Approximate values: calculated results with some random noise added.

The transition level above valence band (+1/0) obtained with approximate r2SCAN for Li on Ga's site in β-Ga2O3 (C2/m) is 0.09 eV.
Approximate r2SCAN predicts the transition level above valence band (+1/0) for the H_i-C_B associate in zinc-blende boron nitride to be 1.9 eV.
We consider the Ca_Al-C_Al associate in α-alumina (remark: C_Al–Ca_Al(-4) has rearranged away from the named sites; the host may rearrange around C_Al–Ca_Al(-4); C_Al–Ca_Al(-4) may not be converged; C_Al–Ca_Al(-6) can rearrange into a lower defect; C_Al–Ca_Al(-6) has rearranged away from the named sites; the host may rearrange around C_Al–Ca_Al(-6); C_Al–Ca_Al(-6) may not be converged), for which the approximate HSE06 transition level above valence band (-4/-6) is 7.3 eV.
Estimated transition level above valence band (+1/0) for the Ti_Ga-In_Ga associate in monoclinic gallium oxide (approximate PBE0): about 3.32 eV.
Approximate r2SCAN transition level above valence band (0/-1) for F on O's site next to Li on Ga's site in β-Ga2O3 (C2/m): about 0.58 eV.
Question: For the N_O-F_O associate in zircon-type hafnium silicate, what is the transition level above valence band (+2/+1) in approximate r2SCAN? Answer: about 0.12 eV.
Approximate HSE06 transition level above valence band (0/-2) for the H_i-Sc_Zr associate in baddeleyite (zirconia): about 4.25 eV.
Approximate HSE06 predicts the transition level above valence band (0/-1) for the Sn_Hf-La_Hf associate in monoclinic hafnium oxide to be 0.8 eV.
Next is the C_Al-C_Al associate in corundum (alumina) (remark: C_Al–C_Al(-4) may not be converged; C_Al–C_Al(-6) may not be converged), where approximate HSE06 puts the transition level above valence band (-4/-6) at 7.23 eV.
If approximate HSE06 is used for the V_N-C_N associate in h-boron nitride (remark: C_N–v_N(0) has rearranged away from the named sites; C_N–v_N(-1) has rearranged away from the named sites), the resulting transition level above valence band (0/-1) is about 4.6 eV.
Note on Hf on Y's site next to a vacancy of O in cubic Y2O3 (Ia-3): transition level above valence band (0/-1) with approximate r2SCAN is 4.6 eV.
